Values estimated by a neural network for materials that may not exist (not simulated directly).

When TiN(001) on a Pt-terminated PtCoO₂(0001) substrate is calculated with ML-r²SCAN+rVV10 (remark: this method failed a lab check), the W_sep is 4.05 J/m². We ran ML-r²SCAN with HSE06's shift on a-Ta–La–O (21.6 at.% Ta, 9.7 at.% La and 68.7 at.% O) (remark: a learned potential made the glass; this method failed a lab check) and found that its estimated Tauc band gap is 4.89 eV. When VNi₂Ga/Si(100) is calculated with ML-r²SCAN with HSE06 band edges (remark: this method failed a lab check), the Ec − EF at the interface is 0.45 eV. When the (331) surface of Hf3Pd20P6 (Fm-3m) is calculated with ML-r²SCAN, the E_surf is 1.41 J/m².